Surrogate-model predictions

alpha-SnO (P4/nmm), F_O substitution next to Sb replacing a Sn atom by surrogate HSE06 → binding energy (positive if they attract) (F_O(+1) + Sb_Sn(+1) → F_O–Sb_Sn(+2)) -0.28 eV
monoclinic ZrO2, extra Li atom between lattice sites adjacent to a vacancy on the O sublattice by ML-estimated HSE06 → binding energy associated with v_O(-1) + Li_i(+1) → v_O–Li_i(0) 1.06 eV
diamond cubic Si, B_Si-Ga_Si complex by ML-HSE06 → binding energy (positive if they attract) (B_Si(-1) + Ga_Si(-1) + h⁺ → B_Si–Ga_Si(-1)) -0.02 eV
monoclinic HfO2, boron atom occupying a hafnium site paired with a Na_Hf substitution by ML-predicted HSE06 → binding energy (positive if they attract) (B_Hf(0) + Na_Hf(0) → B_Hf–Na_Hf(0)) 1.73 eV
wurtzite AlN, Na on Al's site next to interstitial H by ML-estimated HSE06 → energy lowering upon pairing, Na_Al(0) + H_i(+1) → Na_Al–H_i(+1) 1.41 eV
wurtzite ZnO (P63mc), interstitial Co paired with a Zn interstitial by estimated HSE06 → binding energy, neutral complex from neutral partners -0.32 eV
cubic In2O3, first-neighbour pair formed by the Mg-on-In substitution and Li on the In sublattice by ML-estimated HSE06 → binding energy (positive if they attract) (Fermi level at the conduction band's bottom) -0.76 eV
cubic BN, vacancy on the B sublattice next to a single Co interstitial by estimated HSE06 → binding energy, neutral complex from neutral partners 7.71 eV